Crystal  Space group  Theory  Result
Ca<sub>5</sub>GeSi<sub>2</sub>  I4/mcm  ML-DFT (PBEsol)  B<sub>0</sub> 42.4 GPa
NaCaTlF6  P3  ML-r²SCAN+U  ΔE<sub>f</sub> -3.05 eV/atom